{"compound": "As1 Se4 Th5", "space_group": "Immm", "method": "ML-hybrid DFT (HSE06)", "estimated band gap [eV]": 0.00}
{"compound": "KLi5Zr2NbInO11", "space_group": "Pmc21", "method": "ML-hybrid DFT (HSE06)", "estimated band gap [eV]": 4.87}
{"compound": "AcCu3Sb3", "space_group": "R-3", "method": "ML-hybrid DFT (HSE06)", "estimated band gap [eV]": 0.00}
{"compound": "orthorhombic Sm2TiO5", "method": "ML-hybrid DFT (HSE06)", "remark": "4f levels left out", "estimated band gap [eV]": 5.18}
{"compound": "Br1 H3 Li1 N1", "space_group": "Cmc21", "method": "ML-hybrid DFT (HSE06)", "estimated band gap [eV]": 5.89}
{"compound": "C2H6N4O", "space_group": "P-1", "method": "ML-hybrid DFT (HSE06)", "estimated band gap [eV]": 5.66}
{"compound": "Tl2I4O11", "space_group": "P21/c", "method": "ML-hybrid DFT (HSE06)", "estimated band gap [eV]": 3.98}
{"compound": "Ir3 Mg2 O12 Rh1", "space_group": "I4mm", "method": "ML-hybrid DFT (HSE06)", "estimated band gap [eV]": 0.00}
{"compound": "At2 F16 Nb2 Ra2 Xe1", "space_group": "P-1", "method": "ML-hybrid DFT (HSE06)", "estimated band gap [eV]": 2.78}
{"compound": "S1 Sb3 Zr5", "space_group": "P63/mcm", "method": "ML-hybrid DFT (HSE06)", "estimated band gap [eV]": 0.00}
{"compound": "Cu2OCl2", "space_group": "I41/amd", "method": "ML-hybrid DFT (HSE06)", "estimated band gap [eV]": 3.11}
{"compound": "Cd1 Cl6 K1 Rb2", "space_group": "I4/m", "method": "ML-hybrid DFT (HSE06)", "estimated band gap [eV]": 0.00}